Crystal & Symmetry & Theory & Formation energy [eV atom⁻¹] \\
\hline
RuRh5Y4 & C2 & ML-r2SCAN & -0.68 \\